Read every value below as a machine-learned estimate of what the stated method would give, not as a calculation or measurement. Some random noise has been added.

In surrogate r2SCAN, the relaxed work of adhesion associated with an overlayer of Au(111) on SrF2(111) (fluorite structure) with 6.0 atoms of H per square nanometre at the buried interface (remark: not checked against measurements) is 0.07 J/m².
In surrogate HSE06, the binding energy (energy released when two neutral defects form a neutral pair) associated with Cr substituting for Ge paired with an interstitial Cu atom at nearest-neighbour distance in SiGe, ordered as zinc blende (the real alloy is random) is about 2.6 eV.
The value we adopt for the surrogate HSE06 neutral binding energy (referenced to the two isolated neutral defects, positive if pairing is favoured) of a defect pair in Si (Fd-3m) with H at an interstitial site next to Cl on the Si sublattice is 2.1 eV.
We consider the Cu/Si(001) interface with a single Cl interstitial (remark: an idealized interface), for which the surrogate r2SCAN interfacial segregation energy (energy at the preferred interface site, taking the semiconductor interior as zero) is about -2.0 eV.
For a dopant-vacancy complex of composition Sb2V in Si (Fd-3m) with interstitial Co attached, surrogate HSE06 gives the neutral-interstitial binding energy as 3.3 eV.
The surrogate r2SCAN interfacial segregation energy for Sb on the Ge sublattice at the interface that Ge(001) forms with LaSi2 (remark: an idealized interface) is -1.7 eV.
Surrogate r2SCAN segregation energy (energy change on moving the dopant from inside the semiconductor to its most stable interface site) for Au at an interstitial site at the interface of Si(110) with an overlayer of BaGe6 (remark: an idealized interface): about -3.1 eV.
The surrogate HSE06 number for the binding energy (separated minus paired, all defects neutral) of a defect pair in Si with Fe occupying one Si site next to one Ni atom in an interstitial position is 1.5 eV.
